Surrogate-model predictions

Q: What does ML-predicted r2SCAN give for sulfur hopping between interstitial positions in ZnSe (q = -2)?
A: The migration barrier is 1.1 eV.

Task: estimate the ML-predicted r2SCAN result for ruthenium hopping between interstitial positions in ZrO<sub>2</sub> in P4<sub>2</sub>/nmc (tetragonal, q = +2).
Answer: migration barrier 2.64 eV

Q: What does ML-predicted HSE06 give for beryllium hopping between interstitial positions in C in Fd-3m (diamond-cubic, q = +2)?
A: The migration barrier is 1.34 eV.

Task: estimate the ML-estimated r2SCAN result for niobium hopping between interstitial positions in In<sub>2</sub>O<sub>3</sub> in Ia-3 (bixbyite, q = +2).
Answer: migration barrier 1.74 eV